monolayer PdSe2 on TaC(100)
functional: ML-r2SCAN+rVV10 with HSE06 band edges
remark: this method failed a lab check
electron barrier: 0.77 eV